# ML estimates (not simulated directly)

At the ML-r2SCAN with HSE06's shift level, amorphous Si-B-Na-O (cation ratio Si:B:Na = 52:31:17) (remark: a learned potential made the glass; this method failed a lab check) shows an estimated Tauc gap energy E$_T$ of 7.08 eV.
At the ML-r2SCAN meta-GGA level, Pb4 Pd1 Sc2(001) surface [#115] shows a γ$_{surf}$ of 0.60 J/m^2.
According to ML-r2SCAN meta-GGA, Ba3 C6 Mg2 O18 Zn1 [#11] (at 300 K) has a lattice thermal conductivity κ$_{pure}$ of isotopically pure material of 1.57 W/m·K.
According to ML-RPBE, the (11-23) surface of HfNF [R-3m] has a RPBE-calculated nitrogen adsorption energy ΔE_N* of 1.99 eV.
At the ML-r2SCAN with HSE06 band edges level, interstitial Li in LiAsO3 [P-1] (in the growth that favours it most) (remark: further charges may be stable) shows a defect formation enthalpy with the Fermi energy at midgap of 0.35 eV.
At the ML-r2SCAN meta-GGA level, O9 Sr1 V3(110) surface [#20] (from the bulk band edges) shows an ionisation energy of 7.95 eV.
At the ML-r2SCAN meta-GGA level, S4 Sc2 Zn1(111) surface [#227] shows an ionisation energy of 5.00 eV.
At the ML-r2SCAN+rVV10 level, bilayer Ni2SbTe2 (remark: this method failed a lab check) shows a separation work of 0.423 J/m^2.
At the ML-r2SCAN meta-GGA level, a single manganese impurity atom in bcc In shows a solution energy referenced to the solute's elemental chemical potential of 0.36 eV.
According to an ML model of a learned potential, amorphous Si-Al-La-O (cation ratio Si:Al:La = 53:41:6) has a mass density (ρ) of 2.70 g/cc.
At the ML model of a dielectric-dependent hybrid+SOC level, Sr0.5Ca0.5TiO3/K0.5Ag0.5Ta0.5Nb0.5O3 on SrTiO3(001) (remark: this method failed a lab check) shows a hole barrier from Sr$_{0.5}$Ca$_{0.5}$TiO$_3$ into K$_{0.5}$Ag$_{0.5}$Ta$_{0.5}$Nb$_{0.5}$O$_3$ of -0.22 eV.
According to ML-G0W0 with spin-orbit coupling, Bi1 Na2 Sb1 Se4 [#74] has an estimated electronic band gap of 1.18 eV.
According to ML-r2SCAN meta-GGA, a neutral nitrogen vacancy in C2 N4 Ti9 [#165] (N-rich) has a defect formation energy of 4.00 eV.
At the ML-r2SCAN meta-GGA level, N3 Ti4 [#12] (remark: without LO-TO splitting) shows a maximum zone-center phonon frequency (no LO-TO splitting) of 622 cm^-1.
According to ML-r2SCAN with HSE06 band edges, chlorine substituting for selenium in Ga2 Ge1 Se1 [#122] (in the growth that favours it most) (remark: further charges may be stable) has a defect formation enthalpy with the Fermi energy at midgap of 0.95 eV.
At the ML-r2SCAN+rVV10 level, F12 Pb2 U1 [#12] (remark: without LO-TO splitting) shows a maximum zone-center phonon frequency (no LO-TO splitting) of 600 cm^-1.
At the ML-r2SCAN meta-GGA level, Ag3 Cu1 Ga4 Ni16 Se32 [#216] shows a shear modulus μ of 27.8 GPa.
At the ML-r2SCAN+rVV10 level, amorphous Si76Mg20Hf4 oxide (remark: a learned potential made the glass) shows an energy of formation ΔE$_f$ of -2.99 eV per atom.
At the ML-r2SCAN meta-GGA level, Al8 Pd3 Y3 [#12] shows a bulk modulus B of 102 GPa.
At the ML-r2SCAN meta-GGA level, a neutral vacancy in Ga [#229] (Ga-rich) shows a defect formation energy of 0.03 eV.
At the ML-r2SCAN+rVV10 level, amorphous Ti-Ge-La-O (cation ratio Ti:Ge:La = 71:21:8) (remark: a learned potential made the glass) shows an E of 104 GPa.
According to ML-r2SCAN+rVV10, the Ca$_2$V$_2$O$_7$(001) [P$\bar{1}$]/CuPN$_2$(100) [I$\bar{4}$2d] interface (remark: this method failed a lab check) has an interface separation energy of 1.20 J/m^2.
At the ML-r2SCAN+rVV10 level, Cu2 S2 Se1 Zr1 [#12] (temperature: 300) shows an average LTC at 300 K excluding isotope scattering, from r2SCAN Boltzmann transport calculations of 1.88 W/m·K.
At the ML-r2SCAN+rVV10 level, CuPd(110) on β-silicon nitride-type Si$_3$N$_4$(10$\bar{1}$0) (remark: this method failed a lab check) shows a work of interfacial separation per unit area of 2.30 J/m^2.
According to ML-r2SCAN+rVV10 with HSE06 band edges, ML PbI$_2$/TaN(110) (remark: this method failed a lab check) has an E$_c$ − E$_F$ at the interface of 1.04 eV.
At the ML-HSE06+SOC level, Al0.3125Ga0.6875Sb/Al0.625Ga0.375As0.375Sb0.625 on InAs0.375P0.625(001) (remark: this method failed a lab check) shows an electron barrier from Al$_{0.3125}$Ga$_{0.6875}$Sb into Al$_{0.625}$Ga$_{0.375}$As$_{0.375}$Sb$_{0.625}$ of 0.05 eV.
At the ML-r2SCAN+rVV10 level, the Fe(110) [Im$\bar{3}$m]/BaZrO$_3$(100) [Pm$\bar{3}$m] interface (remark: this method failed a lab check) shows an interface separation energy of 1.64 J/m^2.
According to ML-r2SCAN meta-GGA, As2 P1 S1 Y4 [#10] has a bulk modulus B of 88 GPa.
According to ML-r2SCAN+rVV10 with HSE06 band edges, Au(111) [Fm$\bar{3}$m]/ScVO$_4$(101) [I4$_1$/amd] (remark: this method failed a lab check) has an E$_c$ − E$_F$ at the interface of 1.33 eV.
At the ML-r2SCAN+rVV10 level, Cs2CoB2AuS6 [Ama2] shows a hole effective mass of 3.6 m₀.
At the ML-HSE06+SOC level, a HgZnSe (Hg content 12.5%)/Al$_{0.75}$Ga$_{0.25}$As$_{0.75}$Sb$_{0.25}$ heterostructure (substrate: InP(001)) (remark: this method failed a lab check) shows a hole barrier from Hg$_{0.125}$Zn$_{0.875}$Se into Al$_{0.75}$Ga$_{0.25}$As$_{0.75}$Sb$_{0.25}$ of -0.66 eV.
According to ML-r2SCAN meta-GGA, Al-Sc-Ga-O glass (cation ratio Al:Sc:Ga = 44:42:14) (remark: a learned potential made the glass) has a per-atom formation energy of -3.21 eV per atom.